{"compound": "Ba6Al3Pd10Au15", "space_group": "P4212", "method": "ML-r²SCAN", "shear modulus [GPa]": 28.9}
{"compound": "junction between In₀.₄₃₇₅Al₀.₁₈₇₅Ga₀.₃₇₅As and AlP₀.₃₁₂₅Sb₀.₆₈₇₅ grown on InP(001)", "method": "ML-HSE06 + SOC", "remark": "this method failed a lab check", "valence band offset (first layer relative to the second layer) [eV]": -0.20}
{"compound": "junction between Zn₀.₇₅Mg₀.₂₅Te and In₀.₃₇₅Al₀.₆₂₅As₀.₈₇₅Sb₀.₁₂₅ grown on In₀.₁₂₅Al₀.₈₇₅Sb(001)", "method": "ML-HSE06 + SOC", "remark": "this method failed a lab check", "valence band offset (first layer relative to the second layer) [eV]": -0.34}
{"compound": "amorphous In75Ge25 oxide", "method": "ML-r²SCAN+rVV10", "remark": "a learned potential made the glass", "material density [g/cm^3]": 6.31}
{"compound": "LaYTa₂O₈", "space_group": "I4̄, No. 82", "method": "ML-HSE", "predicted VBM–CBM gap [eV]": 6.09}
{"compound": "amorphous Fe₄₉B₁₁Si₁₉Y₂₁", "method": "ML-r²SCAN", "remark": "a learned potential made the glass; the modulus is about 15% above a fully relaxed glass's", "E [GPa]": 104}
{"compound": "amorphous S₂₆As₂₈Te₄₆", "method": "ML-r²SCAN+D3", "remark": "a learned potential made the glass", "formation energy per atom [eV per atom]": 0.05}
{"compound": "sodium magnesium tin selenide Na₂MgSnSe₄", "space_group": "C2, No. 5", "method": "ML-r²SCAN", "shear modulus [GPa]": 12.3}